Estimated by a model fitted to DFT

formula & symmetry & system & method & result \\
\hline
3C-SiC & F-43m & missing C atom beside substitutional Ba on the C sublattice & surrogate HSE06 & binding energy (positive if they attract) (Ba_C(-1) + v_C(+2) → Ba_C–v_C(+1)) 3.39 eV \\
HfO2 & Pca21 & Y occupying one Hf site immediately neighbouring a single Lu atom replacing Hf & estimated HSE06 & neutral complex dissociation energy 0.72 eV \\